Within ML-r²SCAN with HSE06 band edges, N on the Ga site (N_Ga) in orthorhombic ScAl12Ga4N17 (space group Imma) (remark: further charges may be stable) is found to have a transition level above valence band (0/-1) of 2.25 eV. Within ML-DD-RSH-CAM, the S vacancy (V_S) in monoclinic ordered ZnTe0.5Se0.375S0.125 (space group P21) (remark: further charges may be stable) is found to have a transition level above valence band (0/-1) of 2.12 eV. Within ML-HSE, a N-on-O substitution (N_O) in tetragonal BaCu2O2 (space group I41/amd) (remark: further charges may be stable) is found to have a transition level above valence band (0/-1) of 1.28 eV. Within ML-r²SCAN with HSE06 band edges, a P-on-S substitution (P_S) in hexagonal La3CuSiS7 (space group P63) (remark: further charges may be stable) is found to have a transition level above valence band (0/-1) of 0.91 eV. Pt on O's site in BaSi2O5 (space group C2/c) was studied in ML-HSE (remark: further charges may be stable), where its transition level above valence band (0/-1) equals 4.41 eV. N on O's site in Y3BiO7 (space group P-1) was studied in ML-HSE (remark: further charges may be stable), where its transition level above valence band (0/-1) equals 1.96 eV. Within ML-r²SCAN, a Mg-on-Y substitution (Mg_Y) in cubic Y2O3 (space group Ia-3) (remark: further charges may be stable) is found to have a transition level above valence band (0/-1) of 1.14 eV. A P-on-Se substitution (P_Se) in tetragonal ordered Cd0.25Zn0.75Se (space group P-4m2) was studied in ML-HSE (remark: further charges may be stable), where its transition level above valence band (0/-1) equals 0.49 eV. Within ML-r²SCAN with HSE06 band edges, an Al-on-Zr substitution (Al_Zr) in monoclinic Pb3ZrTi2O9 (space group Cm) (remark: further charges may be stable) is found to have a transition level above valence band (0/-1) of 0.25 eV. Within ML-r²SCAN with HSE06 band edges, an Al-on-Sn substitution (Al_Sn) in tetragonal SnTiO4 (space group I41md) (remark: further charges may be stable) is found to have a transition level above valence band (0/-1) of 0.59 eV. A Sn-on-In substitution (Sn_In) in cubic ordered InAs0.875P0.125 (space group F-43m) was studied in ML-r²SCAN+rVV10 with HSE06 band edges (remark: further charges may be stable), where its transition level above valence band (0/-1) equals 1.00 eV. S on Al's site in CuAlS2 (space group P-4m2) was studied in ML-r²SCAN with HSE06 band edges (remark: further charges may be stable), where its transition level above valence band (0/-1) equals 0.93 eV. An As-on-Ge substitution (As_Ge) in tetragonal ordered CdGe0.5Si0.5P2 (space group I-4) was studied in ML-r²SCAN with HSE06 band edges (remark: further charges may be stable), where its transition level above valence band (0/-1) equals 1.73 eV. Within ML-HSE, the Nb vacancy (V_Nb) in hexagonal SrNb2O6 (space group P63/mcm) (remark: further charges may be stable) is found to have a transition level above valence band (0/-1) of 2.13 eV. Mn on Ba's site in BaYCuSe3 (space group Cmcm) was studied in ML-r²SCAN+rVV10 with HSE06 band edges (remark: further charges may be stable), where its transition level above valence band (0/-1) equals 1.52 eV. Within ML-DD-RSH-CAM, Ag on Zn's site in Ag2ZnPbS4 (space group Pc) (remark: further charges may be stable) is found to have a transition level above valence band (0/-1) of 0.48 eV.